ML-r2SCAN with HSE06 band edges gives N on O's site in MgSe2O5 (Pbcn) (remark: further charges may be stable) a transition level above valence band (+1/0) of 0.47 eV.